compound	symmetry	system	theory	remark	result
Ag (elemental silver)	-	isolated V solute atom	ML-DFT-r2SCAN	-	enthalpy of dissolution of the solute from its elemental form 1.01 eV
amorphous Cu74O26 oxide	-	-	ML-r2SCAN+rVV10	a learned potential made the glass	Young's modulus (Y) 71 GPa
Zr2Cu on AlGaAs2(110)	-	-	ML-r2SCAN with HSE06 band edges	this method failed a lab check	Φ_Bn 0.71 eV
AlIn3N4	P-43m	N-site vacancy	ML-DFT-HSE06	further charges may be stable	(0/1−) thermodynamic transition level above the valence band edge 1.98 eV
TbMo2In	Pnma	-	ML-DFT-r2SCAN	-	formation enthalpy -0.09 eV atom⁻¹
lanthanum dicarbide on a 3C-SiC(001) substrate	-	-	ML-DFT-r2SCAN	-	interface energy 1.58 J m-2
Cu4Y3B4C3	I4/mmm	-	ML-DFT-r2SCAN	-	bulk modulus K 153 GPa
junction between BaxCa1−xHfO3 (x = 0.5) and BaxSr1−xHfO3 (x = 0.5) on a (001) Ba0.5Pb0.5ZrO3 substrate	-	-	an ML model of a dielectric-dependent hybrid+SOC	this method failed a lab check	valence band discontinuity ΔE_v (positive if higher in Ba0.5Ca0.5HfO3) -0.01 eV
RhAl (rhodium aluminide)	Pnma	(010) facet	ML-DFT-r2SCAN	-	electron work function 4.50 eV
cobalt(10-10) contact to ML WSSe (S side down)	-	-	ML-r2SCAN+rVV10	-	unrelaxed work of separation W_sep 1.12 J m-2
gold(111) bonded to Hf-terminated strontium hafnate (010)	-	-	ML-r2SCAN+rVV10 with HSE06 band edges	-	Φ_Bn 3.30 eV
trigonal lanthanum oxide (0001)/cubic silicon(100), coincidence cell 4	-	-	ML-r2SCAN+rVV10 with HSE06 band edges	-	valence band discontinuity ΔE_v (positive if higher in La2O3) -3.02 eV
PdO2 (palladium(IV) oxide)	P-3m1	neutral O-site vacancy, O-rich	ML-r2SCANh	-	defect formation energy 1.74 eV
barium hafnium oxide glass (Hf/(Ba+Hf) = 0.06)	-	-	ML-r2SCAN+rVV10	a learned potential made the glass	Young's modulus (Y) 38.3 GPa
(10-1) CoNiCsF6 surface	C2/c	-	ML-DFT-r2SCAN	-	ionization energy 6.62 eV
(100) InNi6Y12 surface	Im-3	-	ML-DFT-r2SCAN	-	surface energy γ 1.22 J m-2
SiBLaYOx glass (Si:B:La:Y = 62:22:9:7)	-	-	ML-r2SCAN+rVV10	a learned potential made the glass	formation energy per atom -3.01 eV atom⁻¹
amorphous Ta67Ga27N6 oxide	-	-	ML-DFT-r2SCAN	a learned potential made the glass	static relative permittivity 15.1
junction between β-Ga2O3 and β-(AlxGa1−x)2O3 (x = 0.75) on a (001) β-Ga2O3 substrate	-	-	an ML model of a dielectric-dependent hybrid+SOC	this method failed a lab check	conduction band discontinuity ΔE_c (positive if higher in β-Al1.5Ga0.5O3) 1.26 eV
Sc6Si	P-3m1	-	ML-DFT-r2SCAN	-	ω_p 1.78 eV
YPt2Zn5	Immm	-	ML-DFT-r2SCAN	-	ω_p 5.54 eV
Pb3MoNi7Ba3O19	P4/nmm	-	ML-r2SCAN+U	-	formation enthalpy -1.65 eV atom⁻¹
Bi2Ag2Ca	P4/nmm	-	ML-DFT-r2SCAN	-	estimated electronic band gap 0.00 eV
Mg4CsB3N6	P-1	-	ML-r2SCAN+rVV10	-	estimated electronic band gap 2.88 eV
Zn3S2H2F4	Pnnm	-	ML-DFT-r2SCAN	-	formation enthalpy -1.65 eV atom⁻¹
junction between InAs1−xPx (x = 0.5625) and In0.1875Ga0.8125As0.375Sb0.625 on a (001) In0.5Al0.5As substrate	-	-	ML-HSE06+SOC	this method failed a lab check	conduction band discontinuity ΔE_c (positive if higher in In0.1875Ga0.8125As0.375Sb0.625) 0.35 eV
Ba23Bi3As9Cl3F7	P21	-	ML-DFT-HSE06	-	estimated electronic band gap 1.37 eV
P21/c MoO2(10-1) on F-43m TbNiSb(110)	-	-	ML-r2SCAN+rVV10 with HSE06 band edges	this method failed a lab check; 4f levels left out	Φ_Bn 0.31 eV
Cu	P63/mmc	dilute Si solute	ML-DFT-r2SCAN	-	enthalpy of dissolution of the solute from its elemental form -0.24 eV
cubic LaRu2(100)/orthorhombic calcium titanate (010)	-	-	ML-r2SCAN+rVV10 with HSE06 band edges	this method failed a lab check	Φ_Bn 0.31 eV
(10-10) InNb2N surface	P63/mmc	-	an ML model of the study of adsorption in HSE06+D4 (starting from r2SCAN's structures)	-	HSE06-D4 adsorption energy of CO -1.66 eV
(13-1) K3NaSi2O6 surface	C2/m	-	ML-DFT-r2SCAN	-	surface energy γ 0.56 J m-2